Predictions of a model fitted to DFT for materials that may not exist.

Zr3Nb4Mo6O25 (space group R3m) / ML-r2SCAN+rVV10 / energy of formation: -2.7 eV per atom
C14H12ICuN2O4 (space group C2/c, No. 15) / ML-r2SCAN+rVV10 / mean electron mass: 7 electron masses
AgInSiSe4 (space group I-4, No. 82) / ML-r2SCAN and r2SCAN+rVV10 / static permittivity: 10
Ba4Sb3Ga2 (space group C2/m, No. 12) / ML-DFT-r2SCAN / plasma frequency: 1.7 eV
C8H18N2O4 (space group C2/m, No. 12), F substituting for O, growth conditions giving the lowest defect formation energy / ML-r2SCAN with HSE06 band edges (remark: further charges may be stable) / formation energy with Fermi level in mid gap: 1.9 eV
La3InGa (space group P21212, No. 18) / ML-r2SCAN, from the Fermi surface / mean plasma frequency: 1.6 eV
spinel MgFe2O4 / ML-DFT-r2SCAN / electronic permittivity: 4.8
K2NaCa3SbP2 (space group Cmcm, No. 63) / ML-r2SCAN+rVV10 / mean electron mass: 0.4 electron masses
Ca3CrN4 (space group Fmmm, No. 69) / ML-DFT-r2SCAN / hole mass: 1.4 m_e
In(101) on a Ti2N(101) substrate / ML-r2SCAN+rVV10 (remark: this method failed a lab check) / work of separation: 2.3 J/m²
LiBaCeTe3 (space group Cmcm, No. 63), (112) facet, from the bulk band edges / ML-DFT-HSE06 / ionization potential: 4.8 eV
Fm-3m PbS(100) on Pn-3m Cu2O(110) / ML-r2SCAN+rVV10 (remark: this method failed a lab check) / work of separation: 1.2 J/m²